Neural-network predictions.

At the ML-DD-RSH-CAM level, iodine replacing selenium in CdCu₂SiTeSe₃ (Cm, No. 8) (remark: further charges may be stable) shows a (+/0) charge transition level above the VBM of 1.64 eV.
At the ML-HSE06 level, an aluminum monovacancy in strontium aluminum oxide Sr₃Al₂O₆ (P2₁/c, No. 14) (remark: further charges may be stable) shows a (+/0) charge transition level above the VBM of 1.29 eV.
At the ML-DD-RSH-CAM level, interstitial H in MgSnO3 (R3c) (remark: further charges may be stable) shows a (+/0) charge transition level above the VBM of 5.46 eV.
According to ML-r²SCAN+rVV10 with HSE06 band edges, interstitial H in FeSi4As4 (P1) (remark: further charges may be stable) has a (+/0) charge transition level above the VBM of 1.36 eV.
According to ML-HSE06, a vanadium antisite on the nickel site in Ni₂Zn₂V₄Ba₃O₁₇ (Pnma, No. 62) (remark: further charges may be stable) has a (+/0) charge transition level above the VBM of 3.03 eV.
At the ML-DD-RSH-CAM level, an arsenic monovacancy in SmSrAsSe (R3m, No. 160) (remark: further charges may be stable; 4f levels left out) shows a (+/0) charge transition level above the VBM of 1.27 eV.
At the ML-HSE06 level, niobium replacing germanium in Mg₂GeSiP₄ (I4̄, No. 82) (remark: further charges may be stable) shows a (+/0) charge transition level above the VBM of 0.90 eV.
At the ML-r²SCAN with HSE06 band edges level, interstitial H in MnP4 (P-1) (remark: further charges may be stable) shows a (+/0) charge transition level above the VBM of 0.93 eV.
At the ML-DD-RSH-CAM level, S on F's site in Ag2HfF6 (P-62m) (remark: further charges may be stable) shows a (+/0) charge transition level above the VBM of 2.77 eV.
At the ML-HSE06 level, Sb on Ge's site in RaGeF6 (P21212) (remark: further charges may be stable) shows a (+/0) charge transition level above the VBM of 5.46 eV.
At the ML-DD-RSH-CAM level, iodine replacing selenium in bismuth rhodium selenide BiRhSe (P2₁3, No. 198) (remark: further charges may be stable) shows a (+/0) charge transition level above the VBM of 0.61 eV.
According to ML-HSE06, P on Si's site in Si3N4 (Fd-3m) (remark: further charges may be stable) has a (+/0) charge transition level above the VBM of 4.54 eV.
According to ML-r²SCAN with HSE06 band edges, germanium replacing boron in B₄C (Cmc2₁, No. 36) (remark: further charges may be stable) has a (+/0) charge transition level above the VBM of 2.67 eV.
According to ML-r²SCAN with HSE06 band edges, interstitial Li in V2O3(SeO4)2 (C2/c) (remark: further charges may be stable) has a (+/0) charge transition level above the VBM of 2.71 eV.
According to ML-r²SCAN with HSE06 band edges, Al on Zn's site in Zn2GeSiN4 (I-4) (remark: further charges may be stable) has a (+/0) charge transition level above the VBM of 3.99 eV.
According to ML-HSE06, chromium replacing gallium in gallium vanadium oxide GaVO₄ (P1̄, No. 2) (remark: further charges may be stable) has a (+/0) charge transition level above the VBM of 2.07 eV.
At the ML-HSE06 level, an arsenic monovacancy in barium calcium gallium arsenide Ba₂CaGa₂As₄ (C2/m, No. 12) (remark: further charges may be stable) shows a (+/0) charge transition level above the VBM of 0.53 eV.
According to ML-DD-RSH-CAM, niobium replacing hafnium in HfNa₂Si₂O₇ (P1̄, No. 2) (remark: further charges may be stable) has a (+/0) charge transition level above the VBM of 5.00 eV.
According to ML-HSE06, a phosphorus antisite on the aluminum site in aluminum bismuth phosphide Al₂BiP (I4̄2d, No. 122) (remark: further charges may be stable) has a (+/0) charge transition level above the VBM of 0.84 eV.
According to ML-HSE06, an oxygen antisite on the fluorine site in Ga₂GeO₄F₂ (Pnma, No. 62) (remark: further charges may be stable) has a (+/0) charge transition level above the VBM of 0.59 eV.
At the ML-HSE06 level, germanium replacing boron in BP (P6₃mc, No. 186) (remark: further charges may be stable) shows a (+/0) charge transition level above the VBM of 1.66 eV.
According to ML-HSE06, a sulfur antisite on the zinc site in Ga₂ZnSeSO₂ (I4mm, No. 107) (remark: further charges may be stable) has a (+/0) charge transition level above the VBM of 0.65 eV.
According to ML-HSE06, a nitrogen monovacancy in C₁₅H₇N₅Se (P2₁, No. 4) (remark: further charges may be stable) has a (+/0) charge transition level above the VBM of 0.01 eV.
At the ML-HSE06 level, interstitial H in NaW2O5(AsO4) (P212121) (remark: further charges may be stable) shows a (+/0) charge transition level above the VBM of 3.13 eV.
According to ML-HSE06, a copper antisite on the palladium site in Cu₂BiSbPd₂O₆ (P2₁2₁2₁, No. 19) (remark: further charges may be stable) has a (+/0) charge transition level above the VBM of 0.44 eV.
According to ML-r²SCAN with HSE06 band edges, a vanadium antisite on the antimony site in SbO₅V (P2₁2₁2₁, No. 19) (remark: further charges may be stable) has a (+/0) charge transition level above the VBM of 1.19 eV.
According to ML-HSE06, a selenium antisite on the magnesium site in ordered MgTe₀.₇₅Se₀.₂₅ (P4̄3m, No. 215) (remark: further charges may be stable) has a (+/0) charge transition level above the VBM of 0.73 eV.
At the ML-DD-RSH-CAM level, O vacancy in Sb(HSO3)(SO3) (Cc) (remark: further charges may be stable) shows a (+/0) charge transition level above the VBM of 2.92 eV.
According to ML-r²SCAN with HSE06 band edges, carbon replacing oxygen in Zn₃O₉S₂ (P2₁/m, No. 11) (remark: further charges may be stable) has a (+/0) charge transition level above the VBM of 2.47 eV.
According to ML-r²SCAN with HSE06 band edges, Si on Ga's site in GaBi7O12 (R-3) (remark: further charges may be stable) has a (+/0) charge transition level above the VBM of 3.01 eV.
At the ML-r²SCAN with HSE06 band edges level, a barium antisite on the sodium site in sodium barium rhenium nitride NaBa₂ReN₄ (P2₁/m, No. 11) (remark: further charges may be stable) shows a (+/0) charge transition level above the VBM of 2.88 eV.
According to ML-HSE06, bromine replacing tellurium in Li₄SiTe₆P₂S₂ (P3̄m1, No. 164) (remark: further charges may be stable) has a (+/0) charge transition level above the VBM of 0.70 eV.